Surrogate-model predictions

1. MgTe (10-10) on a GaBO3 (10-14) substrate: estimated r2SCAN+rVV10 work of separation (WoS) 0.89 J/m²
2. NdSe (100) on a TiN (100) substrate: estimated r2SCAN+rVV10 work of separation (WoS) 1.17 J/m²
3. Ac (100) on an Ir2Si (100) substrate: estimated r2SCAN+rVV10 work of separation (WoS) 4.36 J/m²
4. Ac (111) on a RbHoO2 (10-11) substrate: estimated r2SCAN+rVV10 (remark: this method failed a lab check: work of separation) work of separation (WoS) 0.92 J/m²
5. Mo (100) on a BiOBr (001) substrate: estimated r2SCAN+rVV10 (remark: this method failed a lab check: work of separation) work of separation (WoS) 0.78 J/m²
6. K (110) on a Nb2AlC (0001) substrate: estimated r2SCAN+rVV10 work of separation (WoS) 0.98 J/m²
7. NbP (101) on an AlTi4N3 (0001) substrate: estimated r2SCAN+rVV10 work of separation (WoS) 4.39 J/m²
8. P63/mmc Tm(0001) on P4/mmm TiAlN2(110) [rock salt (100)]: estimated r2SCAN+rVV10 work of separation (WoS) 2.53 J/m²